Crystal & Symmetry & Case & Theory & Remark & Result \\
\hline
Ta₀.₅₉Mg₀.₂₃Ge₀.₁₃Nb₀.₀₅O₂.₀₉ glass & - & - & ML-r2SCAN+rVV10 & a learned potential made the glass & volumetric mass density 6.5 g cm⁻³ \\
cubic lithium chloride (100)/tetragonal cadmium tin arsenide (100) stack & - & - & ML-r2SCAN+rVV10 with HSE06 band edges & - & valence-band edge of LiCl above that of CdSnAs₂ -3.1 eV \\
Y₁₀N₃Te₇ & C2/m & - & ML-HSE06 & - & estimated bandgap 0.0 eV \\
amorphous Nb38Ti33Hf29 oxide & - & - & ML-r2SCAN+rVV10 & a learned potential made the glass & Young's modulus 105 GPa \\
interface of Al₀.₆₈₇₅In₀.₃₁₂₅N with zinc oxide grown on ZnO(0001) & - & - & ML-HSE06 + spin-orbit coupling & this method failed a lab check & valence-band edge of In₀.₃₁₂₅Al₀.₆₈₇₅N above that of ZnO -0.1 eV \\
BaZn3O4 & P21/m & - & ML-HSE06 & - & static dielectric constant 14 \\
LaYTa₄Te₃Se & Cmmm & - & ML-r2SCAN & - & estimated bandgap 0.0 eV \\
Si₀.₄₈Ti₀.₄₆Sr₀.₀₆O₁.₉₄ glass & - & - & an ML model of a learned potential & - & volumetric mass density 3.1 g cm⁻³ \\
MgV₂O₃ & P3̄m1 & - & ML-r2SCAN+U & - & compression modulus 176 GPa \\
Ge₃VTe₄ & R3m & (112̄0) facet & ML-r2SCAN & - & DFT-r2SCAN CO adsorption energy -0.7 eV \\
a-Be₀.₅Ta₀.₅S₁.₅N₀.₁₇/gallium nitride gate stack & - & - & ML-r2SCAN with hybrid band edges & a learned potential made the glass; this method failed a lab check & conduction band offset (Be₀.₅Ta₀.₅S₁.₅N₀.₁₇ minus GaN) 0.9 eV \\
NdScBr₃ & C2/m & - & ML-HSE06 & 4f levels left out & estimated bandgap 1.0 eV \\
BaSeO3 & P21/m & - & ML-r2SCAN & - & effective mass of electrons 1.4 mₑ \\
FeTaO4 & Pmmn & - & ML-HSE06, on the structure from r2SCAN+U & - & ion-clamped dielectric constant 5.4 \\
amorphous In49Sn34Sb17 oxide & - & - & ML-r2SCAN & a learned potential made the glass & total dielectric constant (electronic + ionic) 15 \\
Nb₃Fe gate on a-Al₂O₃ & - & - & ML-r2SCAN & a learned potential made the glass; this method failed a lab check & eWF 3.9 eV \\